Machine-learning estimates, not calculations

Within ML-r2SCAN, Mo atom at an interstitial site in the +1 charge state in CdTe (zinc-blende) is found to have a migration energy of 0.78 eV.
Within surrogate r2SCAN, migration of interstitial manganese in InP (F-43m) (zinc-blende, charge 0) is found to have a migration energy of 0.63 eV.